Surrogate-model predictions

Q: What does ML-estimated HSE06 give for Ag on In's site next to Si on In's site in zinc-blende InP (remark: shallow levels aren't counted)?
A: The E(0/-1) − E_VBM is 0.35 eV.

Task: estimate the estimated HSE06 result for N on S's site next to Na on Mo's site in molybdenite (MoS2) (space group P63/mmc) (remark: shallow levels aren't counted).
Answer: ε(0/-1) referenced to the valence band edge 0.24 eV

Task: estimate the surrogate HSE06 result for a K_i interstitial beside a Cr interstitial in theta-Al2O3 (space group C2/m) (remark: shallow levels aren't counted).
Answer: transition level above valence band (+2/+1) 4.19 eV

Task: estimate the estimated HSE06 result for the Sb_Si-V_O complex in quartz (SiO2) (space group P3221) (remark: shallow levels aren't counted).
Answer: thermodynamic charge transition level (+2/+1) from the valence band 0.61 eV

Q: What does ML-HSE06 give for the Ca_In-Zr_In complex in cubic In2O3 (remark: shallow levels aren't counted)?
A: The +1/0 level relative to the VBM is 0.32 eV.

Task: estimate the estimated HSE06 result for the oxygen vacancy paired with interstitial manganese in β-Ga2O3 (space group C2/m) (remark: shallow levels aren't counted).
Answer: transition level above valence band (+4/+3) 1.79 eV

Q: What does surrogate HSE06 give for K on the W site paired with substitutional Si on the Se sublattice in 2H-WSe2 (remark: shallow levels aren't counted)?
A: The +1/0 level, VBM-referenced is 0.28 eV.

Q: What does ML-predicted HSE06 give for La on Hf's site next to interstitial H in zircon-type HfSiO4 (remark: shallow levels aren't counted)?
A: The thermodynamic 0/-2 level above the valence band is 5.05 eV.

Q: What does ML-predicted HSE06 give for a complex of an interstitial Co atom and an interstitial vanadium atom in Si (remark: shallow levels aren't counted)?
A: The E(+1/+2) - E_VBM is 0.45 eV.

Q: What does ML-estimated HSE06 give for a vacant Ga site immediately neighbouring the Zr-on-In substitution in In0.5Ga0.5As, with In and Ga in alternate (001) planes (the real alloy is mostly random) (remark: shallow levels aren't counted)?
A: The ε(-1/-2) − E_V is 0.34 eV.

Q: What does ML-predicted HSE06 give for the 1NN complex of the In-on-Zr substitution with the F interstitial in monoclinic ZrO2 (space group P21/c) (remark: shallow levels aren't counted)?
A: The 0/-2 charge-state transition energy above the VBM is 1.69 eV.

Task: estimate the ML-estimated HSE06 result for a complex of substitutional rhenium on the hafnium sublattice and the hafnium vacancy in HfZrO4 (space group Pc) (an ordered alloy) (remark: shallow levels aren't counted).
Answer: transition level for +3/+2 relative to the VBM 0.9 eV

Task: estimate the estimated HSE06 result for As on the O sublattice with substitutional Ca on the Y site as its nearest neighbour in bixbyite Y2O3 (remark: shallow levels aren't counted).
Answer: +2/+1 level, VBM-referenced 2.2 eV

Task: estimate the ML-estimated HSE06 result for Sn at a site normally held by Ga directly beside In at a site normally held by O in crystalline InGaZnO4, with Ga and Zn ordered in rows (remark: shallow levels aren't counted).
Answer: +4/+2 ionization level above the VBM 1.34 eV

Q: What does ML-predicted HSE06 give for a nearest-neighbor pair of a Li atom at an interstitial site and interstitial C in SiGe, ordered as zinc blende (the real alloy is random) (remark: shallow levels aren't counted)?
A: The 0/-1 level, VBM-referenced is 0.59 eV.

Q: What does ML-predicted HSE06 give for the Si_As substitutional defect adjacent to Sr on the Ga sublattice in zinc-blende GaAs (remark: shallow levels aren't counted)?
A: The 0/-1 ionization level above the VBM is 0.48 eV.

Task: estimate the ML-predicted HSE06 result for the Ni_i defect paired with C substituting for Sn at nearest-neighbour distance in rutile SnO2 (remark: shallow levels aren't counted).
Answer: +1/0 ionization level above the VBM 2.31 eV

Q: What does estimated HSE06 give for the nearest-neighbour configuration of the B_Hf substitutional defect and Ca occupying one Hf site in monoclinic HfO2 (space group P21/c) (remark: shallow levels aren't counted)?
A: The ε(-1/-3) above the valence band maximum is 1.92 eV.

Q: What does surrogate HSE06 give for the Ga_W-O_S pair in 2H-WS2 (remark: shallow levels aren't counted)?
A: The energy of the -2/-3 transition above the valence band top is 1.09 eV.

Q: What does ML-predicted HSE06 give for the nearest-neighbour configuration of O at a site normally held by C and an extra Fe atom between lattice sites in 4H-SiC (remark: shallow levels aren't counted)?
A: The ε(+2/+1) − E_V is 1.58 eV.

Task: estimate the estimated HSE06 result for Mg on Ge's site next to interstitial H in hexagonal GeO2 (remark: shallow levels aren't counted).
Answer: thermodynamic charge transition level (+1/0) from the valence band 1.85 eV

Task: estimate the ML-estimated HSE06 result for Sn at a site normally held by Zn and S at a site normally held by O side by side in wurtzite ZnO (remark: shallow levels aren't counted).
Answer: +1/0 thermodynamic level (from VBM) 2.46 eV

Task: estimate the ML-HSE06 result for the Nb_Si-Nb_Si pair in Si2N2O (space group Cmc21) (remark: shallow levels aren't counted).
Answer: (-1/-2) level measured from the valence band maximum 5.17 eV